Machine-learning estimates, not calculations

| compound | case | method | neutral binding energy [eV] |
|---|---|---|---|
| c-Si | Bi on Si's site next to Pd on Si's site | surrogate HSE06 | 0.82 |